A fitted model's guesses for possibly hypothetical materials:

With ML-r2SCAN, we obtain for Ba2RhIr (R3m) a resistivity at 300 K of 40.8 μΩ cm.
With ML-PBEsol, we obtain for Zn5Al (P4/mmm) a resistivity at 300 K of 5.3 μΩ cm.
With ML-r2SCAN, we obtain for Ga4P3 (R-3m) a resistivity at 300 K of 29.4 μΩ cm.
With ML-r2SCAN, we obtain for OsPt2 (P-3m1) a resistivity at 300 K of 12.5 μΩ cm.
With ML-r2SCAN, we obtain for Li(O2)4 (P2/m) a resistivity at 300 K of 71 μΩ cm.
With ML-r2SCAN, we obtain for In7Ge3 (P2/m) a resistivity at 300 K of 37.8 μΩ cm.
With ML-r2SCAN, we obtain for Hf3TiIr (Fd-3m) a resistivity at 300 K of 180 μΩ cm.
With ML-r2SCAN, we obtain for LaCoCu (P2_1/c) a resistivity at 300 K of 99 μΩ cm.
With ML-r2SCAN, we obtain for AcH2 (Fm-3m) a resistivity at 300 K of 20.9 μΩ cm.
Calculations on Th2Ge8BRu4Rh12 (P-6m2) with ML-PBEsol yield a resistivity at 300 K of 56 μΩ cm.
Calculations on CaNiAgAs2 (P21/m) with ML-r2SCAN yield a resistivity at 300 K of 37.4 μΩ cm.
With ML-PBEsol with spin–orbit coupling, we obtain for Ba4Hf5U6 (Pmna) a resistivity at 300 K of 167 μΩ cm.